# Properties predicted by machine learning for materials that may not exist (not first-principles results)

With ML-r2SCAN, we obtain for Hf3Bi2S6 (Pc) a wavelength (dip in reflectance) of 595 nm.